ZrTe2 (0001) (P-3m1) with an In (001) (I4/mmm) overlayer / ML-r2SCAN+rVV10 / shortest distance across the interface 3.16 Å
PrFePt2 [#139] / ML-DFT (r2SCAN) / root-mean-square Fermi velocity 4.57 ×10⁵ m/s
Pd2AlGa5 [Ibam] / ML-DFT (r2SCAN) / imaginary permittivity ε″ at 633 nm 29.8
Sr3CrO5 [#130] / ML-DFT (r2SCAN) / atomic volume 15.2 Å^3/atom
Y3Al2Co2 [#12] / ML-DFT (r2SCAN) / v_l 4.91 km/s
RbCoCrO4 [#11] / ML-r2SCAN+U / saturation magnetic polarisation J_s 0.006 T
PdNiP [P-62m] / ML-DFT (r2SCAN) / volume scaling exponent of the magnetic moment 4.93
CaLi4Al4 [#87] / ML-DFT (r2SCAN) / imaginary part of the interband dielectric function at 0.75 eV 20.8